Output of a DFT surrogate for real and hypothetical materials (not first-principles results)

Q: What does ML-DFT (r2SCAN) give for Ca3Rh2H12 (P6322)?
A: The effective mass (holes) is 4.1 m0.

Q: What does ML-DFT (r2SCAN) give for NaCs₃Se₂ (Ibam)?
A: The average LTC at 300 K excluding isotope scattering, from r2SCAN Boltzmann transport calculations is 0.60 W/(m·K).

Task: estimate the ML-DFT (r2SCAN) result for largely disordered Zn3Ca on amorphous HfO2 with 2 O/nm² between them (remark: a learned potential made the glass; this method failed a lab check).
Answer: eWF 3.57 eV

Task: estimate the ML-DFT (r2SCAN) result for ZnMnLa₂N (P4/mmm).
Answer: bulk modulus B0 78 GPa

Task: estimate the ML-r2SCAN+rVV10 result for glassy Ge₅₇La₂₈Se₁₂Ta₃ (remark: a learned potential made the glass).
Answer: tensile modulus 58 GPa

Task: estimate the ML-GW (G0W0@r2SCAN) result for Ca₂LiNa₂SbO₆ (Pmn2₁).
Answer: predicted bandgap 5.82 eV

Task: estimate the ML-DFT (r2SCAN) result for Mn2LuO5(OH) (Pmn21).
Answer: shear modulus μ 96 GPa

Task: estimate the ML model of a dielectric-dependent hybrid with spin–orbit coupling result for PbSn₀.₇₅Ti₀.₂₅O₃/SrTi₀.₇₅Ge₀.₂₅O₃, coherently strained to (001)-oriented AgNbO₃ (remark: this method failed a lab check).
Answer: valence band offset of PbSn₀.₇₅Ti₀.₂₅O₃ with respect to SrTi₀.₇₅Ge₀.₂₅O₃ 0.52 eV

Task: estimate the ML-DFT (r2SCAN) result for NpLiK₂Se₄ (Fmm2).
Answer: formation enthalpy -1.41 eV atom⁻¹

Q: What does ML-DFT (r2SCAN) give for RaBiO₄B (Pnma)?
A: The static dielectric constant is 14.0.

Task: estimate the ML model of the study of a defect (r2SCAN+rVV10, against HSE06's band edges) result for interstitial C in CaY2Te4 (P2/m) (remark: further charges may be stable).
Answer: E_f(defect) at EF = (EV + EC)/2 for the most favorable chemical potentials 3.91 eV

Task: estimate the ML-DFT (r2SCAN) result for glassy Al₂O₃-Y₂O₃-SiO₂ (27.6 mol% SiO₂ and 16.4 mol% Y₂O₃, balance Al₂O₃) (remark: a learned potential made the glass).
Answer: predicted electronic gap counting tail states 4.37 eV